ML-HSE predicts that Ge$_2$PdPt$_6$ (P4/mmm) has an estimated band gap of 0.00 eV.
ML-HSE predicts that Cu$_2$HgKTe$_8$V (P2$_1$/c) has an estimated band gap of 1.01 eV.
ML-HSE gives AmAtNiO$_6$ (P312) an estimated band gap of 0.99 eV.
ML-HSE predicts that AgFe$_2$Se$_6$Sn (P$\bar{1}$) has an estimated band gap of 0.00 eV.
ML-HSE gives Ga$_3$N$_{20}$O$_{56}$Sb (P1) an estimated band gap of 3.75 eV.
ML-HSE predicts that Ag$_6$Fe$_2$Pb$_3$S$_{12}$Zn (I$\bar{4}$) has an estimated band gap of 0.00 eV.
ML-HSE gives AcGd$_3$O$_6$ (P$\bar{1}$) an estimated band gap of 5.03 eV.
ML-HSE gives Cr$_2$Mo$_2$Te$_5$ (P1) an estimated band gap of 0.00 eV.
ML-HSE gives LiNaO$_{12}$S$_2$V$_2$ (P$\bar{1}$) an estimated band gap of 3.48 eV.
ML-HSE predicts that AlO$_{28}$Sc$_6$Si$_8$Tc (P1) has an estimated band gap of 2.85 eV.
ML-HSE predicts that CeCo13B2P9 (R3m) has an estimated band gap of 0.00 eV.
ML-DD-RSH-CAM with spin-orbit coupling gives O$_3$SeSr (R3m) an estimated band gap of 6.38 eV.
ML-HSE predicts that LaN$_3$SrTi (C2/c) has an estimated band gap of 2.37 eV.
ML-HSE predicts that Ge$_4$S$_3$Se$_4$ (P$\bar{3}$) has an estimated band gap of 1.64 eV.
ML-HSE predicts that Ba$_7$CrIr$_2$O$_{24}$Ti$_6$ (Cm) has an estimated band gap of 1.75 eV.
ML-HSE gives Ga3Sn4Ge3Te6Pt8 (P1) an estimated band gap of 0.00 eV.